ML-r2SCAN predicts that Th(AsO4)I (C2/m) (at 300 K) has a κ_lat without phonon-isotope scattering of 1.93 W/m-K.

ML-r2SCAN gives monoclinic AsGeLa4S2 (P2/m, No. 10) a ΔHf of -1.96 eV atom⁻¹.